Estimated by a model fitted to DFT

{"compound": "Ga2Te5(100) [I4/m]/NaLuS2(0001) [R-3m] interface", "method": "ML-predicted r2SCAN+rVV10", "work of separation (WoS) [J/m^2]": 0.36}
{"compound": "Pmmn RuB2(001) on Pmn21 Te2SO7(110)", "method": "ML-predicted r2SCAN+rVV10", "remark": "this method failed a lab check: work of separation", "work of separation (WoS) [J/m^2]": 1.56}
{"compound": "InP(100) [F-43m]/SrCuAs(10-10) [P63/mmc] interface", "method": "ML-predicted r2SCAN+rVV10", "work of separation (WoS) [J/m^2]": 1.35}
{"compound": "YbIn(100) [Pm-3m]/K2SO4(001) [Pnma] interface", "method": "ML-predicted r2SCAN+rVV10", "remark": "this method failed a lab check: work of separation", "work of separation (WoS) [J/m^2]": 0.55}
{"compound": "ZnS(110) [F-43m]/K2PdCl6(110) [Fm-3m] interface", "method": "ML-predicted r2SCAN+rVV10", "work of separation (WoS) [J/m^2]": 0.21}
{"compound": "MgAg(110) [Pm-3m]/LiCl(100) [Fm-3m] interface", "method": "ML-predicted r2SCAN+rVV10", "remark": "this method failed a lab check: work of separation", "work of separation (WoS) [J/m^2]": 0.3}
{"compound": "HoRh(100) [Pm-3m]/CaGeN2(001) [I-42d] interface", "method": "ML-predicted r2SCAN+rVV10", "remark": "this method failed a lab check: work of separation", "work of separation (WoS) [J/m^2]": 2.75}
{"compound": "LaMg3(110) [Fm-3m]/SrN2O6(110) [Pa-3] interface", "method": "ML-predicted r2SCAN+rVV10", "remark": "this method failed a lab check: work of separation", "work of separation (WoS) [J/m^2]": 2.59}
{"compound": "Imm2 Cu2GeTe3(101) on Fm-3m BaF2(111)", "method": "ML-predicted r2SCAN+rVV10", "remark": "this method failed a lab check: work of separation", "work of separation (WoS) [J/m^2]": 0.32}
{"compound": "BaNbO3(110) [Pm-3m]/YScO3(001) [Pnma] interface", "method": "ML-predicted r2SCAN+rVV10", "remark": "this method failed a lab check: work of separation", "work of separation (WoS) [J/m^2]": 2.95}
{"compound": "P4/mcc TaTe4(100) on P63/mmc Hf(0001)", "method": "ML-predicted r2SCAN+rVV10", "work of separation (WoS) [J/m^2]": 2.02}
{"compound": "MoTe2(001) [P21/m]/BaAu2O4(112) [I41/a] interface", "method": "ML-predicted r2SCAN+rVV10", "remark": "this method failed a lab check: work of separation", "work of separation (WoS) [J/m^2]": 1.07}
{"compound": "Cu(100) [Fm-3m]/Cu2CdSnS4(001) [I-42m] interface", "method": "ML-predicted r2SCAN+rVV10", "remark": "this method failed a lab check: work of separation", "work of separation (WoS) [J/m^2]": 1.62}
{"compound": "RuO2(110) [P42/mnm]/Ta3Al2C(100) [P4132] interface", "method": "ML-predicted r2SCAN+rVV10", "work of separation (WoS) [J/m^2]": 4.4}
{"compound": "La2O2S(0001) [P-3m1]/TiS2(0001) [P-3m1] interface", "method": "ML-predicted r2SCAN+rVV10", "work of separation (WoS) [J/m^2]": 0.44}
{"compound": "NiAl(110)–IrO2(100) interface", "method": "ML-predicted r2SCAN+rVV10", "remark": "this method has passed no lab check, and failed one on pairs that react", "interfacial cleavage energy [J/m^2]": 3.32}
{"compound": "Ag(100) [Fm-3m]/Ge(110) [Fd-3m] interface", "method": "ML-predicted r2SCAN+rVV10", "remark": "this method failed a lab check: work of separation", "work of separation (WoS) [J/m^2]": 1.75}
{"compound": "Fm-3m BaF2(110) on I-43m Li3NbO4(110)", "method": "ML-predicted r2SCAN+rVV10", "work of separation (WoS) [J/m^2]": 0.84}
{"compound": "I4/mmm NbGa3(001) on Pnma Ni2Si(001)", "method": "ML-predicted r2SCAN+rVV10", "work of separation (WoS) [J/m^2]": 3.29}
{"compound": "Cu3Sn(100) [Pmmn]/MoO2(100) [P21/c] interface", "method": "ML-predicted r2SCAN+rVV10", "work of separation (WoS) [J/m^2]": 1.47}
{"compound": "Ca(111)–zinc blende-type BN(110) interface", "method": "ML-predicted r2SCAN+rVV10", "remark": "this method failed its lab check", "interfacial cleavage energy [J/m^2]": 1.49}
{"compound": "NbTe4(100) [P4/mcc]/BaMg2Sb2(10-11) [P-3m1] interface", "method": "ML-predicted r2SCAN+rVV10", "remark": "this method failed a lab check: work of separation", "work of separation (WoS) [J/m^2]": 0.45}
{"compound": "CoGe(001) [C2/m]/HfW2(100) [Fd-3m] interface", "method": "ML-predicted r2SCAN+rVV10", "work of separation (WoS) [J/m^2]": 5}
{"compound": "Im-3m K(110) on P21/m ZrS3(001)", "method": "ML-predicted r2SCAN+rVV10", "remark": "this method failed a lab check: work of separation", "work of separation (WoS) [J/m^2]": 1.11}